Compound & Space group & Case & Functional & Remark & Result \\
\hline
orthorhombic Bi$_{4}$Cu$_{4}$S$_{9}$ & Pnma, orthorhombic & P$_{\mathrm{S}}$, under the most favorable growth conditions for the defect & ML-r²SCAN with HSE06 band edges & further charges may be stable & midgap formation energy 0.97 eV \\
orthorhombic RbNb$_{3}$O$_{8}$ & Cmcm, orthorhombic & Bi$_{\mathrm{O}}$, under the most favorable growth conditions for the defect & ML-r²SCAN with HSE06 band edges & further charges may be stable & midgap formation energy 0.72 eV \\
Pa3Rh3Sb4 & I-43d & Sn on Sb's site, in the growth that favours it most & ML-r²SCAN with HSE06 band edges & further charges may be stable & midgap formation energy 0.05 eV \\
rhombohedral Sr$_{2}$Mg$_{2}$Sb$_{2}$Te & R$\bar{3}$m, rhombohedral & As$_{\mathrm{Sb}}$ & an ML model of the study of a defect (r²SCAN, against HSE06's band edges) & further charges may be stable & defect formation energy E$_{f}$ (E$_{F}$ at midgap, most favorable chemical potentials) 0.13 eV \\
monoclinic LaGd$_{7}$O$_{12}$ & C2/c, monoclinic & Ni$_{\mathrm{Gd}}$, under the most favorable growth conditions for the defect & ML-r²SCAN with HSE06 band edges & further charges may be stable & midgap formation energy 1.78 eV \\
triclinic Al$_{2}$InGa$_{3}$O$_{9}$ & P1, triclinic & V$_{\mathrm{Al}}$, under the most favorable growth conditions for the defect & ML-r²SCAN with HSE06 band edges & further charges may be stable & midgap formation energy 4.95 eV \\
InGa$_{7}$O$_{12}$ & P$\bar{1}$, triclinic & Pr atom occupying an In lattice site, in the growth that favours it most & ML-r²SCAN with HSE06 band edges & further charges may be stable & midgap formation energy 1.52 eV \\
orthorhombic KCaF$_{3}$ & Pnma, orthorhombic & Nd$_{\mathrm{Ca}}$, under the most favorable growth conditions for the defect & ML-r²SCAN with HSE06 band edges & further charges may be stable & midgap formation energy -2.22 eV \\
cubic CdS & F$\bar{4}$3m, cubic & As$_{\mathrm{S}}$, under the most favorable growth conditions for the defect & ML-r²SCAN with HSE06 band edges & further charges may be stable & midgap formation energy 1.19 eV \\
monoclinic Ag$_{2}$CdSiSe$_{3}$S & Cm, monoclinic & N$_{\mathrm{Se}}$, under the most favorable growth conditions for the defect & ML-r²SCAN+rVV10 with HSE06 band edges & further charges may be stable & midgap formation energy 2.70 eV \\
β-Ba$_{2}$TiO$_{4}$ & - & F$_{\mathrm{i}}$ & an ML model of the study of a defect (r²SCAN, against HSE06's band edges) & further charges may be stable & defect formation energy E$_{f}$ (E$_{F}$ at midgap, most favorable chemical potentials) 0.22 eV \\
hexagonal Ba$_{3}$Te$_{2}$O$_{9}$ & P6$_{3}$/mmc, hexagonal & Ge$_{\mathrm{Te}}$ & an ML model of the study of a defect (r²SCAN, against HSE06's band edges, with one trapped carrier's self-interaction removed) & further charges may be stable & defect formation energy E$_{f}$ (E$_{F}$ at midgap, most favorable chemical potentials) 2.63 eV \\
xenotime TbPO$_{4}$ & - & N$_{\mathrm{O}}$, under the most favorable growth conditions for the defect & ML-r²SCAN with HSE06 band edges & further charges may be stable & midgap formation energy 1.13 eV \\
CaTiO3 & Pnma & interstitial Cu & an ML model of the study of a defect (r²SCAN, against HSE06's band edges) & further charges may be stable & defect formation energy E$_{f}$ (E$_{F}$ at midgap, most favorable chemical potentials) 2.08 eV \\
orthorhombic MgMo$_{2}$O$_{5}$ & Pbcn, orthorhombic & C$_{\mathrm{O}}$, under the most favorable growth conditions for the defect & ML-r²SCAN with HSE06 band edges & further charges may be stable & midgap formation energy 3.72 eV \\
hexagonal Sr$_{3}$GaN$_{3}$ & P6$_{3}$/m, hexagonal & La$_{\mathrm{Sr}}$, under the most favorable growth conditions for the defect & ML-r²SCAN with HSE06 band edges & further charges may be stable & midgap formation energy -0.67 eV \\